The following values are all machine-learning estimates of the named functional's results, rather than calculations or measurements. Some random noise has been added.

Using ML-estimated hybrid DFT (HSE06), we find that the association energy for neutral pair from neutral constituents (energy released on pairing) for a pair made of a substitutional Sb impurity at the Zr site and an interstitial F atom (Sb(Zr)–F(i)) in baddeleyite (ZrO2) is 4.3 eV.
Within ML-estimated hybrid DFT (HSE06), the binding energy of the complex for neutral pair from neutral constituents (energy released on pairing) for Au$_{i}$–F$_{i}$ in diamond-cubic germanium (Fd$\bar{3}$m) comes to about 1.2 eV.
Evaluating the segregation energy (energy change on moving the dopant from inside the semiconductor to its most stable interface site) for interstitial Zr placed at the HfN-on-Si(111) interface (remark: an idealized interface) with ML-estimated DFT (r2SCAN) gives -1.26 eV.
System: an overlayer of NiAl(110) on YB$_2$(10$\bar{1}$1) (aluminium diboride structure) with S at an areal density of 8.4 nm^-2 at the buried interface (remark: not checked against measurements); functional: ML-estimated DFT (r2SCAN); separation energy per unit area (after relaxation, impurity kept on the side that minimizes the energy): 1.04 J m⁻².
The entry for Cu(111)/ZrO$_2$(101) (tetragonal zirconia structure) with 0.33 ML of H between film and substrate (remark: not checked against measurements) records the ML-estimated DFT (r2SCAN) work of separation as 0.6 J m⁻².
In this work, the binding energy (neutral pair from neutral constituents, energy released on pairing) for the nitrogen–iron complex (N_O–Fe_i) in bixbyite In2O3 (Ia-3) at the ML-estimated hybrid DFT (HSE06) level is 3.0 eV.
Density functional theory with ML-estimated hybrid DFT (HSE06) puts the binding energy (positive if they attract) (between neutral defects) for a nearest-neighbor N<sub>i</sub>–v<sub>Al</sub> pair in zinc blende aluminum arsenide (F-43m) at about 2.03 eV.
If ML-estimated hybrid DFT (HSE06) is used for the defect in Si-I made by adding W at an interstitial site to a monovacancy with three Al substituted in its first shell (remark: all defects neutral), the resulting interstitial trapping energy is 2.5 eV.
ML-estimated DFT (r2SCAN) work of adhesion (energy per area to part the interface into relaxed surfaces, leaving the impurity where the energy is lower) for Mo(110) deposited over Cl at a dose of 9.0e14 cm^-2 on La$_2$SiO$_5$($\bar{1}$01) (X1 oxyorthosilicate structure) (remark: not checked against measurements): 0.1 J m⁻².
With ML-estimated hybrid DFT (HSE06), the binding energy (positive if they attract) (between neutral defects) for P on Ge's site next to interstitial Fe in diamond-cubic Ge (Fd-3m) is 1.0 eV.
